Estimated by a model fitted to DFT

4H-CSi (P63mc), (Mn_{i}–Pt_{C}) defect complex by surrogate HSE06 hybrid DFT -> E_bind ((Pt_{C}–Mn_{i})^•• from Pt_{C}^• + Mn_{i}^•, isolated defects minus complex) 1.04 eV
diamond cubic Si (Fd-3m), (K_{i}–Cu_{i}) defect complex by estimated HSE06 hybrid DFT -> E_bind ((Cu_{i}–K_{i})^× from Cu_{i}^× + K_{i}^• + e⁻, isolated defects minus complex) 0.33 eV
ordered Hf0.5Zr0.5O2 (Pc), (Mg_{Hf}–Be_{Zr}) defect complex, an ordered alloy by ML-estimated HSE06 hybrid DFT -> E_bind (EF at midgap, isolated defects minus complex) -0.36 eV
θ-Al2O3, Cr_{i} diffusion, q = +2 by ML-predicted r2SCAN meta-GGA -> migration barrier 0.72 eV
monoclinic O2Zr, (Si_{Zr}–Mo_{Zr}) defect complex by estimated HSE06 hybrid DFT -> E_bind (neutral pair from neutral constituents, isolated defects minus complex) 0.12 eV
polar orthorhombic HfO2, N_{i} diffusion, q = -1 by estimated r2SCAN meta-GGA -> migration barrier 0.86 eV
MgO (Fm-3m), interstitial Fe next to interstitial Li by ML-predicted HSE06 hybrid DFT -> E_bind ((Fe_{i}–Li_{i})^•••• from Fe_{i}^••• + Li_{i}^•, isolated defects minus complex) -1.1 eV
2H-Se2W (P63/mmc), (F_{i}–Si_{Se}) defect complex by ML-HSE06 hybrid DFT -> E_bind (EF at midgap, isolated defects minus complex) 0.34 eV
beta-Ga2O3 (C2/m), (Nb_{Ga}–In_{Ga}) defect complex by estimated HSE06 hybrid DFT -> E_bind (neutral pair from neutral constituents, isolated defects minus complex) 0.04 eV
zinc-blende CdTe, migration of the Sr_{Cd}–V_{Cd} pair, q = -2 by ML-estimated r2SCAN meta-GGA -> migration barrier 1.52 eV
InGaZnO4 (P2/m), Zr on In's site next to a vacancy of Zn, an ordered alloy by surrogate HSE06 hybrid DFT -> E_bind ((Zr_{In}–V_{Zn})′ from Zr_{In}^• + V_{Zn}′′, isolated defects minus complex) 0.85 eV
wurtzite OZn (P63mc), (Ti_{Zn}–Ta_{Zn}) defect complex by ML-HSE06 hybrid DFT -> E_bind ((Ta_{Zn}–Ti_{Zn})^••••• from Ta_{Zn}^••• + Ti_{Zn}^••, isolated defects minus complex) -2.2 eV
zinc-blende SeZn (F-43m), (Ta_{Zn}–In_{Zn}) defect complex by estimated HSE06 hybrid DFT -> E_bind (EF at the CBM, isolated defects minus complex) 0.45 eV
zinc-blende BN, Au_{i} diffusion, q = -1 by surrogate r2SCAN meta-GGA -> migration barrier 2.14 eV
diamond-cubic Ge, Cd_{i} diffusion, q = 0 by surrogate r2SCAN meta-GGA -> migration barrier 0.76 eV
alpha-GaN, (Sn_{Ga}–Li_{Ga}) defect complex by ML-HSE06 hybrid DFT (remark: shallow levels aren't counted) -> ε(+1/0) − Ev 0.22 eV